# Machine-learning estimates for real and hypothetical materials (not calculations)

| crystal | symmetry | functional | remark | result |
|---|---|---|---|---|
| La-Co-Ru compound La₂Co₃Ru | Cm | ML-r²SCAN | - | magnetic polarization J 0.010 T |
| InTlDyCsS₄ | R3̄m | ML-HSE | 4f levels left out | predicted min. direct gap 2.51 eV |
| Ag3Ni2In3 | P-62m | ML-r²SCAN | - | ε″ (interband, 0.5 eV) 63 |
| Sc₂CuAu₃Si₄ (scandium copper gold silicide) | P4̄m2 | ML-r²SCAN | - | ε″ (interband, 0.75 eV) 32.8 |
| Li₃GeSc₃O₈ | R3̄m | ML-r2SCAN shifted to the HSE06 gap | - | energy at which direct absorption first reaches 10 per micrometre 6.41 eV |
| Pb₄TaCl₄O₉F₁₁ | P1̄ | ML-r²SCAN | - | vibrational Helmholtz energy A_vib at 50 K 54.6 meV per atom |
| Cr-Bi compound Cr₇Bi₂ | P6̄2m | ML-r²SCAN | - | ΘCW -1630 K |
| Hf3Mn2HO2F9 | P21 | ML-r2SCAN+U | - | universal elastic anisotropy index 0.52 |
| FrMg₂F₅ (francium magnesium fluoride) | Imma | ML-HSE | - | electronic polarizability 8.2 Å³ per formula unit |
| AlRb₂Te₃O₁₂ | R3̄m | ML-r²SCAN | - | width of the energy range where the principal components of Re ε differ in sign 0.059 eV |
| Sc₂Rh₂Ge (scandium rhodium germanide) | Immm | ML-r²SCAN | - | unscreened intraband plasma energy 4.39 eV |
| Ca-Au-Ga compound CaAu₃Ga₂ | P6/mmm | ML-r²SCAN | - | atomic volume 19.6 A^3/atom |